ML estimates.

Crystal  Symmetry  Functional  Unscreened plasma frequency [eV]
Sr$_2$MgZnInPd$_7$  P1  ML-r2SCAN  3.42
Y$_4$AgSb$_8$  Pmm2  ML-r2SCAN  4.02
CaTi$_{14}$Mn$_7$Ag$_3$Mo$_{14}$  Amm2  ML-r2SCAN  1.99
Ti$_2$Cr$_4$Ge$_3$C$_3$  C2/c  ML-r2SCAN  2.11
Mg$_6$Al$_6$In$_3$IrRh$_6$  I4mm  ML-r2SCAN  3.97
YRhIr$_2$Ga$_4$  R$\bar{3}$m  ML-r2SCAN  4.22
Ca$_2$NiCu$_3$P$_4$  P$\bar{4}$m2  ML-r2SCAN  4.13
Y$_6$Ge$_2$PSe$_3$  C2/m  ML-r2SCAN+rVV10  3.16
Hf2Nb9WC5  Fmmm  ML-r2SCAN  3.12
MnCuZn$_6$  P4/mmm  ML-r2SCAN  6.10
Sr$_9$Sc$_3$Ni$_4$Sn$_2$  Immm  ML-r2SCAN  1.57
La3Au3Ga  C2/m  ML-r2SCAN  2.58
Ti2NiCu3In2  P3m1  ML-r2SCAN  2.61
IrPtZn  P4/nmm  ML-r2SCAN  6.04
NaAg$_2$Te$_2$  P$\bar{3}$m1  ML-r2SCAN  3.04
BaPt$_6$Zn$_{12}$  R$\bar{3}$m  ML-r2SCAN  3.86
PtCu$_9$Au$_2$  P4/mmm  ML-r2SCAN  6.46
Zn$_4$PtAl  P2$_1$/m  ML-r2SCAN  6.12
La2Pt3SbGe4  P-3m1  ML-r2SCAN  3.69
Ba$_3$Sr$_7$In$_4$  C2/m  ML-r2SCAN  1.24
Ta$_4$Pd$_3$Se$_{16}$  C2/m  ML-r2SCAN+rVV10  1.24
Cr2Fe3Ru15  Ccc2  ML-r2SCAN  3.01
SrLaAg2  Amm2  ML-r2SCAN  3.33
La3NiGa7  Amm2  ML-r2SCAN  2.70